Estimates, from a fitted model

For each compound: ML-estimated band-gap energy [eV]; ML-estimated thermal conductivity [W/(m K)]
Gd₀.₃Sc₁.₇Se₃ = 1.2 1.46
Cd₄.₄GaSn₀.₆O₇ = 2.5 3.16
Y₂FeS₄ = 1.6 2.23
K4SnV2.25W0.75Se7 = 1.0 0.81
Ca₀.₉Sr₀.₁IrO₃ = 0.24 3.16
LiGa₀.₈In₀.₂Te₂ = 1.9 2.82
K₂AgSiSe₄ = 2.3 0.54
Ta2ZnSe6 = 0.55 2.40
Ag₂MoP₄O₁₄ (C2/c, #15) = 2.6 1.84
Sr₃HoBi₀.₀₃Rh₀.₉₇O₆ (R3̄c, #167) = 2.4 1.68
RbMnPt4O8 = 0.9 4.94
K₂AgNbS₃.₄O₀.₆ = 2.6 0.67
Na₅Sm₄Si₃.₉₆Sn₀.₀₄O₁₆F = 6.1 1.60
Zn₃Gd₂(PS₄)₄ = 3.1 1.16
Sr₂Sb₇HO₁₄ = 3.0 1.30
Na3Ca3InSb4 = 1.0 1.18
EuHgSiTe4 = 1.4 0.61
F₂K₀.₀₃Li₀.₉₇NO = 4.4 1.42
K₂IrCl₅.₄I₀.₆ = 1.8 0.62
K2HC2S2N2Cl = 4.4 1.13
Ba₁.₆Sn₀.₄YAlTe₅ (Cmc2₁, #36) = 1.3 0.53
Al₀.₅₄Ga₀.₄₆P (F4̄3m, #216) = 2.4 34.6
Ba₃Zn₃Sn₃Bi₂Se₁₅ = 1.6 0.443
Tl₂SeBr₄Cl₂ = 2.2 0.425